## ScPd2Ga/InAlP2(110) interface
ML-r2SCAN with HSE06 band edges results
remark: this method failed a lab check
electron barrier height: 0.96 eV

## Pt2Si on Ge(111)
ML-r2SCAN with HSE06 band edges results
remark: this method failed a lab check
electron barrier height: 0.70 eV

## ScNi5 on Si(001), with segregated Ga
ML-r2SCAN with HSE06 band edges results
remark: this method failed a lab check
electron barrier height: 0.46 eV

## NbAl3 on O-terminated diamond(110)
ML-r2SCAN with HSE06 band edges results
remark: this method failed a lab check
electron barrier height: 3.08 eV

## Ni2B on β-Ga2O3(-201)
ML-r2SCAN with HSE06 band edges results
remark: this method failed a lab check
electron barrier height: 0.12 eV

## MoB on ZnSe(110)
ML-r2SCAN with HSE06 band edges results
remark: this method failed a lab check
electron barrier height: 0.85 eV

## TiGa3 on AlGaAs2(001)
ML-r2SCAN with HSE06 band edges results
remark: this method failed a lab check
electron barrier height: 0.84 eV

## Cr/AlGaN2(0001) interface
ML-r2SCAN with HSE06 band edges results
remark: this method failed a lab check
electron barrier height: 1.46 eV

## ZrC on AlSb(110)
ML-r2SCAN with HSE06 band edges results
remark: this method failed a lab check
electron barrier height: 0.85 eV

## Y5Ge3/AlN(10-10) interface
ML-r2SCAN with HSE06 band edges results
remark: this method failed a lab check
electron barrier height: 2.30 eV

## TiAl/AlN(10-10) interface
ML-r2SCAN with HSE06 band edges results
remark: this method failed a lab check
electron barrier height: 2.53 eV

## Nb3Te/H-terminated diamond(001) interface
ML-r2SCAN with HSE06 band edges results
remark: this method failed a lab check
electron barrier height: 4.91 eV